Machine-learned estimates follow: all values approximate what the named method would give, and none is a calculation or measurement. Some random noise has been added.

Applied to an extra Na atom on the monolayer as a nearest neighbour of Ge occupying one Te site in monolayer MoTe2, ML-DFT-HSE06 gives the binding energy (energy released when two neutral defects form a neutral pair) as 1.6 eV.
If you need the total neutral-cluster binding energy for the Bi2P2V complex in diamond-cubic germanium (Fd-3m), ML-DFT-HSE06 gives 6.34 eV.
For the solute segregation energy (energy with the dopant at its preferred interface site less that with it in the semiconductor) of an extra Cr atom between lattice sites at the boundary between SiGe (110) and a film of Yb (remark: an idealized interface), ML-DFT-r2SCAN yields about -1.8 eV.
We consider Ag (111) bonded to TaN-terminated Ta2N (-12-11) with 2.9 S atoms per square nanometre in between (remark: this method has passed no lab check, and failed one on pairs that react), for which the ML-r²SCAN+rVV10 work of separation is 1.3 J/m2.
Here the binding energy (positive if they attract) (between neutral defects) for a vacancy of Zn next to Bi on Zn's site in ZnTe (F-43m) is given by ML-DFT-HSE06 as 2.65 eV.
The ML-DFT-HSE06 number for the binding energy (positive if they attract) (between neutral defects) of the complex formed by an indium dopant on an yttrium site and a zirconium dopant on an yttrium site ($\mathrm{In_{Y}}$–$\mathrm{Zr_{Y}}$) in cubic Y$_2$O$_3$ (Ia$\bar{3}$) is about 0.73 eV.
